Formula, Functional, Remark, Ec − EF at the interface [eV]
H-terminated diamond(111) covered by TaNi3, ML-r2SCAN with HSE06 band edges, this method failed a lab check, 4.6
α-Ga2O3(11-20) covered by ScNi5, ML-r2SCAN with HSE06 band edges, this method failed a lab check, 0.6
Ge(111) covered by TiPdGe, ML-r2SCAN with HSE06 band edges, this method failed a lab check, 0.6
6H-SiC(000-1) covered by TaRh3, ML-r2SCAN with HSE06 band edges, this method failed a lab check, 1.0
"Si(100) covered by Zr3Ga2, with W segregated at the interface", ML-r2SCAN with HSE06 band edges, this method failed a lab check, 0.2
InGaAs2(110) covered by BaSi, ML-r2SCAN with HSE06 band edges, this method failed a lab check, -0.1
diamond(111) covered by ZrNi2Si2, ML-r2SCAN with HSE06 band edges, this method failed a lab check, 4.3
α-Ga2O3(0001) covered by La3In, ML-r2SCAN with HSE06 band edges, this method failed a lab check, 0.0